silver niobium oxide (Ag5NbO5) (space group No. 15) by ML-DFT-r2SCAN -> maximum polar-mode LO frequency ωLO 779 cm^-1